Y3Ti on amorphous SiO2; ML-r2SCAN meta-GGA (remark: a learned potential made the glass; this method failed a lab check); WF_eff 3.21 eV
Zn3Pt on amorphous HfO2; ML-r2SCAN meta-GGA (remark: a learned potential made the glass; this method failed a lab check); WF_eff 3.86 eV
HfO2/Sb3Be interface; ML-r2SCAN meta-GGA (remark: a learned potential made the glass; this method failed a lab check); WF_eff 3.92 eV
ZrO2/largely disordered CaCd interface, with 4.5 interfacial O atoms per nm²; ML-r2SCAN meta-GGA (remark: a learned potential made the glass; this method failed a lab check); WF_eff 3.57 eV
Al2O3/TcIr interface; ML-r2SCAN meta-GGA (remark: a learned potential made the glass; this method failed a lab check); WF_eff 4.63 eV
HfO2/TiSr interface; ML-r2SCAN meta-GGA (remark: a learned potential made the glass; this method failed a lab check); WF_eff 3.26 eV
crystalline Nb3Al on amorphous HfO2; ML-r2SCAN meta-GGA (remark: a learned potential made the glass; this method failed a lab check); WF_eff 3.76 eV
Al2O3/crystalline Mo3TiN4 interface; ML-r2SCAN meta-GGA (remark: a learned potential made the glass; this method failed a lab check); WF_eff 3.62 eV
Al2O3/In3Nb interface; ML-r2SCAN meta-GGA (remark: a learned potential made the glass; this method failed a lab check); WF_eff 4.09 eV
ZrO2/crystalline V3Zr interface; ML-r2SCAN meta-GGA (remark: a learned potential made the glass; this method failed a lab check); WF_eff 3.59 eV
VNb on amorphous Al2O3; ML-r2SCAN meta-GGA (remark: a learned potential made the glass; this method failed a lab check); WF_eff 3.82 eV
WMo on amorphous HfSiO4; ML-r2SCAN meta-GGA (remark: a learned potential made the glass; this method failed a lab check); WF_eff 4.18 eV
Al2O3/crystalline Hf3Nb interface, with 2 interfacial O atoms per nm²; ML-r2SCAN meta-GGA (remark: a learned potential made the glass; this method failed a lab check); WF_eff 3.68 eV
HfO2/crystalline YCaN2 interface; ML-r2SCAN meta-GGA (remark: a learned potential made the glass; this method failed a lab check); WF_eff 3.61 eV
crystalline TiCoC2 on amorphous ZrO2; ML-r2SCAN meta-GGA (remark: a learned potential made the glass; this method failed a lab check); WF_eff 4.22 eV
Al2O3/TaY interface; ML-r2SCAN meta-GGA (remark: a learned potential made the glass; this method failed a lab check); WF_eff 3.39 eV